Approximate values: calculated results with some random noise added.

With approximate r²SCAN, the energy change on moving the impurity from the main interface site to the arsenic site in the eighth atomic layer of GaAs for C_As at the In0.25Ga0.75As/GaAs(001) interface (areal density 1.56 × 10¹⁴ cm⁻²) is 0.08 eV.
Within the approximate r²SCAN approximation, the lowest energy found at a separation of 3.73 Å relative to the nearest-neighbor pair (charge state +2) for C on Ga's site next to S on N's site in wurtzite GaN (P63mc) takes the value about 1.12 eV.
With the approximate r²SCAN functional, the transition level ε(1-/2-) measured from the VBM for Y_Ca–V_F in cubic CaF2 (remark: at or just beyond a band edge in HSE06) works out to about 8.4 eV.
Using approximate HSE, we find that the energy barrier for migration along [1 -1 0] for vacancy-assisted diffusion of substitutional Ga on Ge sites in rutile GeO2 (P42/mnm, net charge -5) (remark: The guest and the vacancy have formal charges of one sign, so they may repel, and be kept together only by the definition) is about 2.56 eV.
Property: metastable transition level ε(1+/0) measured down from the CBM; system: C on O's site next to Hf on Ga's site in β-Ga2O3 (C2/m); approximate HSE value: about 0.85 eV.
